a-Pb13Ti9.8Bi10.2La7.7O59.3 / ML-r²SCAN+rVV10 (remark: a learned potential made the glass) / E 47.5 GPa